# Properties predicted by machine learning for materials that may not exist (not simulated directly)

Task: estimate the ML-DFT-r2SCAN result for the Ta6AlSb (211) surface in Pm-3, cubic.
Answer: workfunction 3.96 eV

Task: estimate the ML-DFT-r2SCAN result for the Zr4As3Fe (01-18) surface in R-3m, rhombohedral.
Answer: workfunction 3.79 eV

Q: What does ML-DFT-r2SCAN give for the V3Co2 (103) surface in I4/mmm, tetragonal?
A: The workfunction is 4.11 eV.

Q: What does ML-DFT-r2SCAN give for the (0001) surface of V2InGaCo6 in R3m?
A: The workfunction is 4.62 eV.